Estimated by a model fitted to DFT

cuprite Cu2O, diffusing Co interstitials in the +3 charge state
functional: ML-predicted r2SCAN
long-range migration barrier: 0.76 eV

cubic Sc2O3, nitrogen at an oxygen site paired with interstitial copper
functional: surrogate HSE06
charge-conserving binding energy for N_O(0) + Cu_i(+2) → N_O–Cu_i(+2): 0.6 eV

cubic GaP, first-neighbour pair formed by Si at a site normally held by Ga and interstitial F
functional: ML-predicted HSE06
remark: shallow levels aren't counted
thermodynamic +2/0 level above the valence band: 0.02 eV

Ge (Fd-3m), vacancy-mediated tungsten diffusion, diamond-cubic, on Ge's site, paired with a vacancy of Ge, charge +1
functional: ML-predicted r2SCAN
kinetic barrier to long-range diffusion: 1.68 eV

monoclinic HfO2, Te_O substitutional defect directly beside the Y-on-Hf substitution
functional: ML-estimated HSE06
binding energy of the pair in charge state -3: 0.16 eV

2H-MoS2 (P63/mmc), complex of Al replacing a Mo atom and substitutional Lu on the Mo sublattice
functional: estimated HSE06
remark: shallow levels aren't counted
ε(-2/-3) referenced to the valence band edge: 0.96 eV

sinoite (Si2N2O), nearest-neighbour configuration of the B_Si substitutional defect and one W atom in place of a host Si atom
functional: estimated HSE06
fixed-charge binding energy for B_Si(-1) + W_Si(+1) → B_Si–W_Si(0): 1.07 eV

quartz-type GeO2, Si occupying one Ge site and Ti occupying one Ge site side by side
functional: ML-HSE06
binding energy (positive if they attract) (Si_Ge(0) + Ti_Ge(0) → Si_Ge–Ti_Ge(0)): 0.01 eV

bixbyite Y2O3, first-neighbour pair formed by an extra Mn atom between lattice sites and Ba occupying one Y site
functional: estimated HSE06
binding energy of the complex formed via Ba_Y(-1) + Mn_i(+3) → Ba_Y–Mn_i(+2): 1.16 eV

bixbyite In2O3, 1NN complex of the Be_In substitutional defect with Ti at a site normally held by In
functional: surrogate HSE06
remark: shallow levels aren't counted
CBM-referenced depth of ε(+1/0): 1.74 eV

α-Al2O3 (R-3c), Fe on Al's site next to Ti on Al's site
functional: ML-estimated HSE06
neutral-state association energy: 0.62 eV

h-BN (P63/mmc), single Mg atom replacing B paired with As occupying one B site at nearest-neighbour distance
functional: ML-HSE06
association energy for As_B(+2) + Mg_B(0) → As_B–Mg_B(+2): 1.04 eV

anatase TiO2 (I41/amd), nearest-neighbor pair of Sn replacing a Ti atom and a P_O substitution
functional: estimated HSE06
remark: shallow levels aren't counted
+7/+5 ionization level above the VBM: 1.71 eV

3C-SiC (F-43m), N_C-Te_Si complex
functional: ML-predicted HSE06
remark: shallow levels aren't counted
thermodynamic charge transition level (+3/+2) from the valence band: 1.33 eV

crystalline InGaZnO4, with Ga and Zn ordered in rows, interstitial Co next to interstitial H
functional: surrogate HSE06
remark: shallow levels aren't counted
E_C − ε(+4/+3): 2.98 eV

ZnS (F-43m), Zr migration by the interstitial mechanism, zinc-blende, charge +2
functional: surrogate r2SCAN
diffusion barrier: 1.26 eV

fluorite-type CoSi2, vacancy-assisted Ga on Si sites (with V_Si)
functional: estimated r2SCAN
migration energy: 1.95 eV

periclase (MgO), In substituting for Mg as a nearest neighbour of the Li_Mg substitutional defect
functional: ML-estimated HSE06
binding energy (positive if they attract) (In_Mg(+1) + Li_Mg(0) → In_Mg–Li_Mg(+1)): 0.1 eV

wurtzite BeO (P63mc), boron replacing a beryllium atom paired with iron on the beryllium site
functional: estimated HSE06
remark: shallow levels aren't counted
transition level for -2/-3 relative to the VBM: 8.31 eV

SiGe, ordered as zinc blende (the real alloy is random), nearest-neighbour pair of the Be_i defect and one C atom in an interstitial position
functional: ML-predicted HSE06
binding energy (positive if they attract) (Fermi level at the valence band's top): 1.01 eV

diamond cubic Si (Fd-3m), nearest-neighbour configuration of the Au-on-Si substitution and Au at a site normally held by Si
functional: estimated HSE06
binding energy (positive if they attract) (Au_Si(-1) + Au_Si(-1) → Au_Si–Au_Si(-2)): 1.27 eV

C (Fd3̄m, cubic), substitutional As neighboring an interstitial vanadium atom
functional: ML-estimated HSE06 hybrid DFT
Eb (isolated defects minus complex) for neutral pair from neutral constituents: 3.29 eV

YOF (R-3m), vanadium migration by the interstitial mechanism, rhombohedral, charge +2
functional: estimated r2SCAN meta-GGA
migration barrier: 2.21 eV

wurtzite gallium(III) nitride, pair made of hydrogen at an interstitial site and vanadium at an interstitial site
functional: ML-predicted HSE06 hybrid DFT
E<sub>b</sub> for Fermi energy at the conduction band edge (positive if bound): 1.33 eV

β-Si3N4, S atom occupying a N site beside a Hf atom occupying a Si site
functional: ML-predicted HSE06
remark: shallow levels aren't counted
(+1/0) level measured from the valence band maximum: 3.81 eV

monoclinic ZrO2, nearest-neighbor pair of a K atom at an interstitial site and Ge on the Zr site
functional: estimated HSE06
binding energy (positive if they attract) (Ge_Zr(0) + K_i(+1) → Ge_Zr–K_i(+1)): 0.56 eV

zinc-blende ZnTe, Sr in interstitial configuration in the +2 charge state
functional: ML-predicted r2SCAN
rate-limiting migration barrier: 1.27 eV

CuAu-type InGaAs2, nearest-neighbor pair of Li at an In site and C at a Ga site, an ordered alloy
functional: ML-estimated HSE06
remark: shallow levels aren't counted
position of the 0/-1 level above the VBM: 0.06 eV

β-Ga2O3 (C2/m), O interstitial and substitutional S on the O site side by side
functional: ML-estimated HSE06
binding energy (positive if they attract) (S_O(+2) + O_i(0) → S_O–O_i(+2)): 2.15 eV

WS2 (P63/mmc), vanadium migration by the interstitial mechanism, bulk 2H, charge +2
functional: ML-estimated hybrid DFT (HSE06)
migration barrier: 1.3 eV

low quartz (SiO2), complex of a Ga atom occupying a Si site and an extra, interstitial C atom
functional: estimated HSE06
defect-pair binding energy for Ga_Si(-1) + C_i(-2) → Ga_Si–C_i(-3): -1.09 eV

rhombohedral LaAlO3, In atom occupying a La site paired with a N atom occupying an O site
functional: surrogate HSE06
energy lowering upon pairing, In_La(+1) + N_O(+4) + h⁺ → In_La–N_O(+6): 0.74 eV